{"compound": "SrCu2GeS4", "space_group": "I222", "method": "ML-r2SCAN+rVV10", "effective mass of holes [mₑ]": 0.54}
{"compound": "Ca2GdSbO6", "space_group": "Pc", "system": "neutral O vacancy, O-rich", "method": "ML-r2SCAN+U", "formation enthalpy [eV]": 4.59}
{"compound": "TlNbCl2", "space_group": "P63/mmc", "system": "(10-10) surface, from the bulk band edges", "method": "ML-hybrid DFT (HSE06)", "valence band maximum below the vacuum level [eV]": 4.01}
{"compound": "In0.1875Al0.8125N/GaN interface on a (0001) Al0.125Ga0.875N substrate", "method": "ML-HSE06+SOC", "remark": "this method failed a lab check", "barrier height for electrons going from In0.1875Al0.8125N to GaN [eV]": -0.31}
{"compound": "Zn3(HoO3)2(1-21) surface", "space_group": "P-1", "system": "from the bulk band edges", "method": "ML-hybrid DFT (HSE06)", "remark": "4f levels left out", "valence band maximum below the vacuum level [eV]": 6.75}
{"compound": "amorphous ZrO2–crystalline W3CaN4 interface, interfacial oxygen 2 nm⁻²", "method": "ML-DFT (r2SCAN)", "remark": "a learned potential made the glass", "work of adhesion Wad for rigid separation [J/m²]": 3.44}
{"compound": "amorphous AlSe (atomic ratio Al:Se = 11:89)", "method": "ML-r2SCAN+rVV10", "remark": "a learned potential made the glass", "mass density (ρ) [g/cm³]": 4.08}
{"compound": "amorphous Sn–Al–Si–O (19.2 at.% Sn, 9.4 at.% Al, 6.3 at.% Si and 65.1 at.% O)", "method": "ML-DFT (r2SCAN)", "remark": "a learned potential made the glass", "zero-frequency dielectric constant": 11.1}
{"compound": "rhombohedral RhF3 (01-12)/cubic pyrochlore Ca2Nb2O7 (110) interface", "method": "ML-r2SCAN+rVV10", "remark": "this method failed a lab check", "interfacial work of separation [J/m²]": 1.18}
{"compound": "Ca2Pt4CuSb3", "space_group": "P-4m2", "method": "ML-DFT (r2SCAN)", "ħω_p [eV]": 4.27}
{"compound": "amorphous W–Zr–O (17.8 at.% W, 9.6 at.% Zr and 72.6 at.% O)", "method": "ML-r2SCAN+rVV10", "remark": "a learned potential made the glass", "mass density (ρ) [g/cm³]": 5.44}
{"compound": "GaAs0.125Sb0.875/InAs0.375P0.625 interface on a (001) Al0.375Ga0.625As substrate", "method": "ML-HSE06+SOC", "remark": "this method failed a lab check", "barrier height for electrons going from GaAs0.125Sb0.875 to InAs0.375P0.625 [eV]": -0.45}